Surrogate-model predictions

- AgAlTe2 (101) with a Zr (10-11) overlayer: estimated r2SCAN+rVV10 (remark: this method failed a lab check: work of separation) work of separation 2.09 J/m²
- Fd-3m LuRh2(111) on Fm-3m HfO2(110): estimated r2SCAN+rVV10 (remark: this method failed a lab check: work of separation) work of separation 2.19 J/m²
- PbTi3O7 (001) with a MnPt (110) overlayer: estimated r2SCAN+rVV10 (remark: this method failed a lab check: work of separation) work of separation 1.49 J/m²
- TaP (001) with an Ir2P (111) overlayer: estimated r2SCAN+rVV10 work of separation 5.06 J/m²